A fitted model's guesses for materials that may not exist.

With ML-r²SCAN+U, we obtain for Mg5Cr3O12Cl in P63 an effective mass of conduction electrons within the a–b plane of 18 m_e.

With ML-DFT-r2SCAN, we obtain for AlNb3(PO4)6 in R3, No. 146 an effective mass of conduction electrons within the a–b plane of 8 m_e.

Calculations on LuCoTeO6 in P-31c with ML-r²SCAN+U yield an effective mass of conduction electrons within the a–b plane of 5 m_e.

Calculations on Rb3Sb2Cl9 in P-3m1, No. 164 with ML-r²SCAN+rVV10 yield an effective mass of conduction electrons within the a–b plane of 0.7 m_e.

With ML-r²SCAN+rVV10, we obtain for Tl2PbAuF6 in I4/mmm, No. 139 an effective mass of conduction electrons within the a–b plane of 2.0 m_e.

With ML-r²SCAN+U, we obtain for Tl2MnU3O11 in R-3c, No. 167 an effective mass of conduction electrons within the a–b plane of 18 m_e.

With ML-DFT-r2SCAN, we obtain for BaPdF6 in R-3 an effective mass of conduction electrons within the a–b plane of 5 m_e.

Calculations on Fr2KAuCl6 in I4/mmm, No. 139 with ML-r²SCAN+rVV10 yield an effective mass of conduction electrons within the a–b plane of 2.6 m_e.